Output of a DFT surrogate for known or invented materials:

Crystal; Symmetry; System; Method; Remark; Result
cobalt aluminide (110) on top of calcium tungstate (112); -; -; ML-r2SCAN+rVV10; this method failed a lab check; ideal work of separation 0.75 J m-2
GeC; R3m; B replacing C (BC); ML-HSE; further charges may be stable; (+1/0) charge transition level above the VBM 0.08 eV
ordered PbSi0.875Ge0.125O3; Pm-3m; -; ML-HSE; -; estimated E_gap 3.48 eV
Cu2ZnIn2S5; Cm; (112) surface; ML-RPBE; -; energy of hydrogen adsorption with the revised Perdew–Burke–Ernzerhof (RPBE) functional 0.09 eV